{"compound": "BaCu4S3(010) with a VN(100) overlayer", "method": "ML-r2SCAN+rVV10 with HSE06 band edges", "remark": "this method failed a lab check", "n-SBH [eV]": 0.2}
{"compound": "InGaP2(100) [zincblende (110)] with a NiS(11-20) overlayer", "method": "ML-r2SCAN+rVV10 with HSE06 band edges", "remark": "this method failed a lab check", "n-SBH [eV]": 1.0}
{"compound": "LaYO3(100) with a Ta2C(0001) overlayer", "method": "ML-r2SCAN+rVV10 with HSE06 band edges", "remark": "this method failed a lab check", "n-SBH [eV]": 1.9}
{"compound": "tetragonal PbTiO3(100) with a Re(0001) overlayer", "method": "ML-r2SCAN+rVV10 with HSE06 band edges", "remark": "this method failed a lab check", "n-SBH [eV]": 0.4}
{"compound": "BiScO3(010) with a TaC(100) overlayer", "method": "ML-r2SCAN+rVV10 with HSE06 band edges", "remark": "this method failed a lab check", "n-SBH [eV]": 0.6}
{"compound": "Pm-3m TmTl(110) on C2/c Y2SiO5(11-1)", "method": "ML-r2SCAN+rVV10 with HSE06 band edges", "remark": "this method failed a lab check; 4f levels left out", "n-SBH [eV]": 1.3}
{"compound": "Fm-3m Co2FeAl(111) on R-3 Te4O9(0001)", "method": "ML-r2SCAN+rVV10 with HSE06 band edges", "remark": "this method failed a lab check", "n-SBH [eV]": 0.8}
{"compound": "InN(0001)B with a LaSb(100) overlayer, lattice match 2", "method": "ML-r2SCAN+rVV10 with HSE06 band edges", "remark": "this method failed a lab check", "n-SBH [eV]": -0.7}
{"compound": "BaMg2P2(0001) with a Rh(110) overlayer", "method": "ML-r2SCAN+rVV10 with HSE06 band edges", "remark": "this method failed a lab check", "n-SBH [eV]": 0.4}
{"compound": "CS2(100) (Pa-3) with a Cu(100) overlayer", "method": "ML-r2SCAN+rVV10 with HSE06 band edges", "remark": "this method failed a lab check", "n-SBH [eV]": 1.8}
{"compound": "ThS2(001) with a PtCoO2(11-20) overlayer, lattice match 2", "method": "ML-r2SCAN+rVV10 with HSE06 band edges", "remark": "this method failed a lab check", "n-SBH [eV]": 0.6}
{"compound": "R-3m Bi(01-12) on I4mm Pb2ZrTiO6(110) [perovskite (100)]", "method": "ML-r2SCAN+rVV10 with HSE06 band edges", "remark": "this method failed a lab check", "n-SBH [eV]": 1.5}
{"compound": "ZnFe2O4(110) with a Ti2O(01-11) overlayer", "method": "ML-r2SCAN+rVV10 with HSE06 band edges", "remark": "this method failed a lab check", "n-SBH [eV]": 0.9}
{"compound": "CuScO2(11-20) with a RuB2(110) overlayer", "method": "ML-r2SCAN+rVV10 with HSE06 band edges", "remark": "this method failed a lab check", "n-SBH [eV]": 1.9}
{"compound": "P63/mmc ZrNi3(10-10) on Fm-3m BaS(100)", "method": "ML-r2SCAN+rVV10 with HSE06 band edges", "remark": "this method failed a lab check", "n-SBH [eV]": 0.5}
{"compound": "ferroelectric orthorhombic HfO2(100) with a cubic NbN(100) overlayer", "method": "ML-r2SCAN+rVV10 with HSE06 band edges", "remark": "this method failed a lab check", "n-SBH [eV]": 1.5}
{"compound": "Cmcm CaAg(001) on Cmcm BaCu4S3(010), fit 2", "method": "ML-r2SCAN+rVV10 with HSE06 band edges", "remark": "this method failed a lab check", "n-SBH [eV]": -0.1}
{"compound": "SiC2N4(100) with a NbIr(101) overlayer, lattice match 2", "method": "ML-r2SCAN+rVV10 with HSE06 band edges", "remark": "this method failed a lab check", "n-SBH [eV]": 3.0}
{"compound": "Pm-3m Fe4N(110) on R-3m RbTbS2(10-14)", "method": "ML-r2SCAN+rVV10 with HSE06 band edges", "remark": "this method failed a lab check; 4f levels left out", "n-SBH [eV]": 0.8}
{"compound": "CaO(100) with a CuAu3(110) overlayer", "method": "ML-r2SCAN+rVV10 with HSE06 band edges", "remark": "this method failed a lab check", "n-SBH [eV]": 2.6}
{"compound": "SnF2(011) (P2_12_12_1) with an Au(111) overlayer", "method": "ML-r2SCAN+rVV10 with HSE06 band edges", "remark": "this method failed a lab check", "n-SBH [eV]": 2.3}
{"compound": "MgAl2O4(100) with a TiSi2(010) (Cmcm) overlayer, lattice match 2", "method": "ML-r2SCAN+rVV10 with HSE06 band edges", "remark": "this method failed a lab check", "n-SBH [eV]": 2.7}
{"compound": "I41md NbAs(001) on Pnma YScO3(100)", "method": "ML-r2SCAN+rVV10 with HSE06 band edges", "remark": "this method failed a lab check", "n-SBH [eV]": 2.0}
{"compound": "CuBSe2(110) with a Mo2GaC(0001) overlayer", "method": "ML-r2SCAN+rVV10 with HSE06 band edges", "remark": "this method failed a lab check", "n-SBH [eV]": 1.3}